Estimated by a model fitted to DFT

According to estimated r²SCAN+rVV10, β-Lu2Si2O7 (110) covered by hexagonal NbSe2 (0001) (remark: this method failed a lab check: work of separation) has a work of separation of 0.35 J/m². According to estimated r²SCAN+rVV10, orthorhombic Fe3Al2Si4 (001) covered by tetragonal Hf3Si2 (110) has a work of separation of 4.25 J/m². At the estimated r²SCAN+rVV10 level, Pm-3m TmIn3(111) on P42/mnm ZnF2(101) (remark: this method failed a lab check: work of separation) shows a work of separation of 1.11 J/m². At the estimated r²SCAN+rVV10 level, P4/mmm FePt(001) on Pm-3m TmMg(100) shows a work of separation of 3.99 J/m². According to estimated r²SCAN+rVV10, β-Ba2TiO4 (001) covered by rhombohedral Pd20Te7 (01-12) (remark: this method failed a lab check: work of separation) has a work of separation of 0.85 J/m². At the estimated r²SCAN+rVV10 level, trigonal CaMg2As2 (0001) covered by cubic Sc4C3 (100) shows a work of separation of 1.29 J/m². According to estimated r²SCAN+rVV10, the Os (0001)–CaO (110) (rock salt structure) interface (remark: this method failed a lab check: a work of adhesion's change between two substrates) has a work of separation of 1.55 J/m². At the estimated r²SCAN+rVV10 level, monoclinic Gd3BiO3 (100) covered by palmierite-type Ba3V2O8 (01-12) shows a work of separation of 1.21 J/m². According to estimated r²SCAN+rVV10, hexagonal La (0001) covered by β-WP2 (010) has a work of separation of 2.97 J/m². According to estimated r²SCAN+rVV10, cation-ordered rock-salt Li3NbO4 (100) covered by cubic ZnGa2O4 (100) has a work of separation of 1.07 J/m². According to estimated r²SCAN+rVV10, scheelite CaWO4 (001) covered by tetragonal Hf5Te4 (110) (remark: this method failed a lab check: work of separation) has a work of separation of 0.93 J/m². At the estimated r²SCAN+rVV10 level, rutile CoF2 (101) covered by orthorhombic IrGe (011) (remark: this method failed a lab check: work of separation) shows a work of separation of 0.81 J/m². At the estimated r²SCAN+rVV10 level, trigonal CaCd2As2 (0001) covered by cubic RuAl (110) (remark: this method failed a lab check: work of separation) shows a work of separation of 1.75 J/m². At the estimated r²SCAN+rVV10 level, trigonal NiTe2 (0001) covered by perovskite Ti3AlC (111) shows a work of separation of 2.35 J/m². At the estimated r²SCAN+rVV10 level, trigonal Sb2Te (0001) covered by tetragonal Ta2Ni (110) shows a work of separation of 2.97 J/m². According to estimated r²SCAN+rVV10, Co(0001) on NbC(001) (rock salt structure) (remark: this method has passed no lab check, and failed one on pairs that react) has a work of separation of 3.11 J/m². According to estimated r²SCAN+rVV10, body-centered tetragonal In (101) covered by cubic Ta3Al2C (100) has a work of separation of 2.43 J/m². According to estimated r²SCAN+rVV10, I41/amd Sn(101) on F-43m ZnTe(110) (remark: this method failed a lab check: work of separation) has a work of separation of 0.45 J/m². According to estimated r²SCAN+rVV10, α-Pt2Si (101) covered by hexagonal NbSi2 (10-11) has a work of separation of 2.97 J/m². According to estimated r²SCAN+rVV10, orthorhombic Sr2SnS4 (010) covered by orthorhombic CsS (101) has a work of separation of 0.65 J/m². At the estimated r²SCAN+rVV10 level, cubic TmMg (100) covered by orthorhombic ScGe2 (021) shows a work of separation of 2.91 J/m². At the estimated r²SCAN+rVV10 level, cubic PbSe (100) covered by fcc Pd (100) (remark: this method failed a lab check: work of separation) shows a work of separation of 2.06 J/m². According to estimated r²SCAN+rVV10, cubic Fe (110) covered by tetragonal TiAl (001) has a work of separation of 5.2 J/m². At the estimated r²SCAN+rVV10 level, P4/mmm NbIr(110) on Cmcm ZrGe2(021) shows a work of separation of 3.68 J/m².